Surrogate-model predictions

Q: What does ML-estimated r2SCAN+rVV10 give for I4/mmm TiAl3 (112)/Fd-3m NdMg2 (111)?
A: The work of separation per unit area is 2.21 J/m².

Task: estimate the ML-estimated r2SCAN+rVV10 result for Fm-3m ZrN (100)/I4/mmm La2O2Te (101) (remark: this method failed a lab check: work of separation).
Answer: work of separation per unit area 0.82 J/m²

Q: What does ML-estimated r2SCAN+rVV10 give for I4/mcm Ta5Si3 (101)/R-3 MgPdF6 (01-12) (remark: this method failed a lab check: work of separation)?
A: The work of separation per unit area is 4.52 J/m².

Q: What does ML-estimated r2SCAN+rVV10 give for I4/mcm Ta2Si (112)/Fm-3m Al (111)?
A: The work of separation per unit area is 3.32 J/m².

Q: What does ML-estimated r2SCAN+rVV10 give for R-3m BaSiF6 (11-20)/Fm-3m Na2S (111)?
A: The work of separation per unit area is 0.38 J/m².

Task: estimate the ML-estimated r2SCAN+rVV10 result for P-3m1 SiTe2 (01-11)/Fd-3m LaPt2 (100).
Answer: work of separation per unit area 2.35 J/m²

Task: estimate the ML-estimated r2SCAN+rVV10 result for Pna21 CdP2(110) on Pnnm CaCl2(110).
Answer: work of separation per unit area 0.32 J/m²

Q: What does ML-estimated r2SCAN+rVV10 give for Pnma Sr3SiO (100)/P4_2/mnm MgTa2O6 (101)?
A: The work of separation per unit area is 0.95 J/m².

Task: estimate the ML-estimated r2SCAN+rVV10 result for Pm-3m BaNbO3(110) on P21/c Ca3WO6(001) (remark: this method failed a lab check: work of separation).
Answer: work of separation per unit area 1.73 J/m²

Q: What does ML-estimated r2SCAN+rVV10 give for P6_3/mmc TiSe (10-10)/Pm-3m LaPb3 (100)?
A: The work of separation per unit area is 1.04 J/m².

Task: estimate the ML-estimated r2SCAN+rVV10 result for Pm-3m ZrIr3 (100)/Fm-3m Cu (111).
Answer: work of separation per unit area 4.1 J/m²

Task: estimate the ML-estimated r2SCAN+rVV10 result for P-3m1 ZrTe2 (0001)/Pm-3n V3Ge (111).
Answer: work of separation per unit area 2.24 J/m²

Task: estimate the ML-estimated r2SCAN+rVV10 result for I4/mcm CuAl2 (110)/P-3m1 Ge2Sb2Te5 (0001) (remark: this method failed a lab check: work of separation).
Answer: work of separation per unit area 0.63 J/m²

Q: What does ML-estimated r2SCAN+rVV10 give for Pnma NiSi (001)/P-3m1 TiTe2 (0001)?
A: The work of separation per unit area is 0.89 J/m².

Task: estimate the ML-estimated r2SCAN+rVV10 result for P6_3/mmc Zr2InN (0001)/C2/m Hf2Te (100).
Answer: work of separation per unit area 2.48 J/m²

Task: estimate the ML-estimated r2SCAN+rVV10 result for Cmcm ZrSi (010)/Cmce BaSiN2 (010) (remark: this method failed a lab check: work of separation).
Answer: work of separation per unit area 0.61 J/m²

Q: What does ML-estimated r2SCAN+rVV10 give for P6_3/mmc Tl (0001)/C2/m CuAl (11-2)?
A: The work of separation per unit area is 1.35 J/m².

Task: estimate the ML-estimated r2SCAN+rVV10 result for Aem2 Ta3S2 (010)/R-3m Sb (0001).
Answer: work of separation per unit area 0.27 J/m²

Task: estimate the ML-estimated r2SCAN+rVV10 result for P4/nmm InBi (001)/Fd-3m LiZn (100).
Answer: work of separation per unit area 0.93 J/m²

Task: estimate the ML-estimated r2SCAN+rVV10 result for Fm-3m LuS (100)/Fd-3m Ti2C (100).
Answer: work of separation per unit area 1.76 J/m²

Task: estimate the ML-estimated r2SCAN+rVV10 result for Pm-3m AuZn (111)/Amm2 BaTiO3 (010) (remark: this method failed a lab check: work of separation).
Answer: work of separation per unit area 1.01 J/m²

Task: estimate the ML-estimated r2SCAN+rVV10 result for P6_3/mmc Co (0001)/Fd-3m NdMg2 (111).
Answer: work of separation per unit area 3.02 J/m²

Q: What does ML-estimated r2SCAN+rVV10 give for F-43m BeTe (110)/P4_12_12 SiO2 (100)?
A: The work of separation per unit area is 1.25 J/m².

Task: estimate the ML-estimated r2SCAN+rVV10 result for I4/mcm Mo5Si3 (110)/Pm-3m Ca3BiN (110) (remark: this method failed a lab check: work of separation).
Answer: work of separation per unit area 1.77 J/m²

Task: estimate the ML-estimated r2SCAN+rVV10 result for Fm-3m Co2FeAl(100) on I41md NbAs(001).
Answer: work of separation per unit area 4.49 J/m²

Task: estimate the ML-estimated r2SCAN+rVV10 result for Hf (0001) in contact with B-ended W2B (001) (remark: this method has passed no lab check, and failed one on pairs that react).
Answer: interface separation energy 4.85 J/m²

Q: What does ML-estimated r2SCAN+rVV10 give for P-3m1 TiTe2 (0001)/P-3m1 La2O3 (0001) (remark: this method failed a lab check: work of separation)?
A: The work of separation per unit area is 0.52 J/m².

Task: estimate the ML-estimated r2SCAN+rVV10 result for P2/c InTaO4 (110)/F-43m AlSb (110).
Answer: work of separation per unit area 1.07 J/m²

Q: What does ML-estimated r2SCAN+rVV10 give for Pnma LaRhO3 (100)/Fddd BaAu2P4 (001)?
A: The work of separation per unit area is 1.74 J/m².

Task: estimate the ML-estimated r2SCAN+rVV10 result for I4/mmm In (001)/I4/mmm TiAl3 (101).
Answer: work of separation per unit area 2.22 J/m²

Q: What does ML-estimated r2SCAN+rVV10 give for Cmcm SrSn(010) on P6/mmm YCu5(0001)?
A: The work of separation per unit area is 1.55 J/m².

Task: estimate the ML-estimated r2SCAN+rVV10 result for Cmcm CaAg (111)/P6_3/mmc NiAs (10-11).
Answer: work of separation per unit area 2.1 J/m²